ordered InSb$_{0.5}$P$_{0.5}$ (space group R3m) was studied in ML-r2SCAN+rVV10 and r2SCAN, where its peak electromechanical coupling k² of the shear thickness mode equals 0.1 %.

Within ML-r²SCAN, LiGdCr$_2$O$_8$ (space group I$\bar{4}$m2) is found to have a peak electromechanical coupling k² of the shear thickness mode of 0.9 %.

Hf$_3$SnO$_8$ (space group P$\bar{4}$3m) was studied in ML-r²SCAN, where its peak electromechanical coupling k² of the shear thickness mode equals 30.0 %.

BaGa$_3$Sn$_2$F$_{15}$ (space group P2$_1$) was studied in ML-r²SCAN, where its peak electromechanical coupling k² of the shear thickness mode equals 4.6 %.

CrS(SH) (space group R3m) was studied in ML-r2SCAN+U+rVV10 and HSE06, where its peak electromechanical coupling k² of the shear thickness mode equals 4.1 %.

KMgIrH$_6$ (space group P312) was studied in ML-r²SCAN, where its peak electromechanical coupling k² of the shear thickness mode equals 0.6 %.

SeP2O7 (space group P21) was studied in ML-r2SCAN+U and HSE06, where its peak electromechanical coupling k² of the shear thickness mode equals 8.1 %.

Within ML-r2SCAN+rVV10 and r2SCAN, Cd$_3$Zn$_2$OSe$_4$ (space group Imm2) is found to have a peak electromechanical coupling k² of the shear thickness mode of 4.0 %.

Within ML-r2SCAN+U and HSE06, CuNiNb$_4$O$_{12}$ (space group C2) is found to have a peak electromechanical coupling k² of the shear thickness mode of 3.2 %.

CdSiHgP$_4$Pb (space group P1) was studied in ML-r²SCAN, where its peak electromechanical coupling k² of the shear thickness mode equals 1.7 %.

Within ML-r²SCAN, CdAl$_4$As$_4$S (space group R3m) is found to have a peak electromechanical coupling k² of the shear thickness mode of 0.1 %.

TlBi$_4$In$_7$S$_{18}$ (space group Pm) was studied in ML-r2SCAN and HSE06, where its peak electromechanical coupling k² of the shear thickness mode equals 4.4 %.

Zn8SiGe7Se8 (space group P3m1) was studied in ML-r2SCAN+rVV10 and r2SCAN, where its peak electromechanical coupling k² of the shear thickness mode equals 0.2 %.

Within ML-r2SCAN+U and HSE06, LiCoC4O4 (space group P-43m) is found to have a peak electromechanical coupling k² of the shear thickness mode of 5.1 %.

AlSCl$_7$ (space group Pc) was studied in ML-r2SCAN+rVV10 and r2SCAN, where its peak electromechanical coupling k² of the shear thickness mode equals 0.9 %.

Within ML-r2SCAN+rVV10 and r2SCAN, AgZnScSe$_3$ (space group Cm) is found to have a peak electromechanical coupling k² of the shear thickness mode of 2.2 %.